Estimates from a network trained on simulations for possibly hypothetical materials (not simulated directly).

ML-DFT-r2SCAN run on SrRuF₆ (strontium ruthenium fluoride) (#2), at 300 K finished: isotopically pure lattice thermal conductivity = 1.46 W/(m K)
ML-DFT-r2SCAN run on La₃FeO₆ (lanthanum iron oxide) (#12), temperature: 300 finished: mean lattice thermal conductivity with one isotope of each element at 300 K by the Boltzmann equation in r2SCAN = 3.3 W/(m K)